Estimated by a model fitted to DFT

Ce(001) on OsO2(110) (rutile structure) was studied in ML-estimated r2SCAN+rVV10 (remark: this method has passed no lab check, and failed one on pairs that react), where its work of separation equals 5.34 J/m².

Within ML-estimated r2SCAN+rVV10, Fddd SrN6(011) on I-42d ZnCN2(110) is found to have a work of separation of 0.54 J/m².

PdSb2(111) grown on Ti2O3(0001) was studied in ML-estimated r2SCAN+rVV10, where its work of separation equals 1.73 J/m².

Within ML-estimated r2SCAN+rVV10, Cr3C2(001) grown on BaTe3(001) (remark: this method failed a lab check: work of separation) is found to have a work of separation of 2.06 J/m².

HfRu(110) grown on TbHg(111) was studied in ML-estimated r2SCAN+rVV10, where its work of separation equals 2.99 J/m².

Within ML-estimated r2SCAN+rVV10, TaB(010) grown on CaCN2(01-12) (remark: this method failed a lab check: work of separation) is found to have a work of separation of 1.45 J/m².

R-3 Pd20Te7(11-20) on Cmcm Al2TiO5(011) was studied in ML-estimated r2SCAN+rVV10 (remark: this method failed a lab check: work of separation), where its work of separation equals 0.54 J/m².

NbSb2(10-1) grown on Mo5Ge3(101) was studied in ML-estimated r2SCAN+rVV10, where its work of separation equals 2.12 J/m².

Within ML-estimated r2SCAN+rVV10, LuPd(100) grown on CoPt(001) is found to have a work of separation of 3.96 J/m².

Within ML-estimated r2SCAN+rVV10, Nb(110) on top of Ta2O5(100) (remark: this method failed a lab check: a work of adhesion's change between two substrates) is found to have a work of separation of 2.15 J/m².

Within ML-estimated r2SCAN+rVV10, Y5Ge3(10-10) grown on NaScO2(0001) (remark: this method failed a lab check: work of separation) is found to have a work of separation of 0.54 J/m².

Within ML-estimated r2SCAN+rVV10, Pt(111) grown on RbHoS2(0001) (remark: this method failed a lab check: work of separation) is found to have a work of separation of 0.45 J/m².